Estimated by a model fitted to DFT

{"compound": "cubic YMg (100) grown on tetragonal Ta2Se (001)", "method": "ML-estimated r2SCAN+rVV10", "work of separation [J/m²]": 1.68}
{"compound": "Pm-3m FeRh(100) on I4/mmm Bi2O2Se(101)", "method": "ML-estimated r2SCAN+rVV10", "remark": "this method failed a lab check: work of separation", "work of separation [J/m²]": 2.13}
{"compound": "rhombohedral PtCoO2 (01-12) grown on hexagonal Re (10-10)", "method": "ML-estimated r2SCAN+rVV10", "work of separation [J/m²]": 3.28}
{"compound": "Co (0001)/CoSi2 (111) interface", "method": "ML-estimated r2SCAN+rVV10", "remark": "this method has passed no lab check, and failed one on pairs that react", "work of separation [J/m²]": 3.85}
{"compound": "tetragonal ZnSnP2 (100) grown on orthorhombic K2SO4 (001)", "method": "ML-estimated r2SCAN+rVV10", "work of separation [J/m²]": 0.17}
{"compound": "Pt(001) on TaN-ended Ta2N(10−11) (ε-Fe2N structure)", "method": "ML-estimated r2SCAN+rVV10", "remark": "this method has passed no lab check, and failed one on pairs that react", "work of separation [J/m²]": 4.24}
{"compound": "cubic TbZn (110) grown on cubic BN (100)", "method": "ML-estimated r2SCAN+rVV10", "remark": "this method failed a lab check: work of separation", "work of separation [J/m²]": 3.08}
{"compound": "orthorhombic NiSi (011) grown on hexagonal TaB2 (0001)", "method": "ML-estimated r2SCAN+rVV10", "work of separation [J/m²]": 4.65}
{"compound": "tetragonal TaO2 (100) grown on hexagonal Ti (10-10)", "method": "ML-estimated r2SCAN+rVV10", "work of separation [J/m²]": 3.47}
{"compound": "tetragonal V5Si3 (101) grown on cubic K2Pt (111)", "method": "ML-estimated r2SCAN+rVV10", "remark": "this method failed a lab check: work of separation", "work of separation [J/m²]": 1.67}
{"compound": "tetragonal CoPt (001) grown on hexagonal MoN (11-20)", "method": "ML-estimated r2SCAN+rVV10", "work of separation [J/m²]": 3.92}
{"compound": "tetragonal Mo2N (101) grown on cubic Na2S (110)", "method": "ML-estimated r2SCAN+rVV10", "remark": "this method failed a lab check: work of separation", "work of separation [J/m²]": 1.51}
{"compound": "cubic ZrMo2 (111) grown on hexagonal Nb4AlC3 (0001)", "method": "ML-estimated r2SCAN+rVV10", "work of separation [J/m²]": 5.6}
{"compound": "Fddd TiSi2(111) on Pm-3m CsPbF3(100)", "method": "ML-estimated r2SCAN+rVV10", "remark": "this method failed a lab check: work of separation", "work of separation [J/m²]": 0.66}
{"compound": "cubic Mo (110) grown on cubic Cu (100)", "method": "ML-estimated r2SCAN+rVV10", "work of separation [J/m²]": 4.29}
{"compound": "hexagonal Zr5Si3 (10-11) grown on cubic ScAl3 (110)", "method": "ML-estimated r2SCAN+rVV10", "work of separation [J/m²]": 2.93}